ML-r²SCAN gives the (01-12) surface of Zr8C5 [R-3m] an adsorption energy of F by r2SCAN of -3.0 eV. ML-r²SCAN gives the (10-10) surface plane of Au2PbP [P-6m2, hexagonal] an adsorption energy of OOH by r2SCAN of 3.4 eV. ML-BEEF-vdW, on RPBE's structures gives the (131) surface plane of Cr2B3 [Cmcm, orthorhombic] an adsorption energy of O by BEEF-vdW of -1.0 eV. ML-RPBE predicts that the (110) surface of VSi [P213] has an adsorption energy of OH by RPBE of -0.9 eV. ML-RPBE gives the (110) surface plane of RuAl2 [I4/mmm, tetragonal] an adsorption energy of CO by RPBE of -1.7 eV. an ML model of the study of adsorption in HSE06 (starting from r2SCAN's structures) gives the (001) surface plane of TiIn4Pd2RuAu2 [Pmmn, orthorhombic] an adsorption energy of O by HSE06 of 1.5 eV. ML-RPBE gives the (101) surface plane of NaPt2P4 [Pnma, orthorhombic] an adsorption energy of OH by RPBE of -0.6 eV. ML-RPBE gives the (10-10) surface of Ti3Hg2AlB3 [P-3m1] an adsorption energy of S by RPBE of -2.4 eV.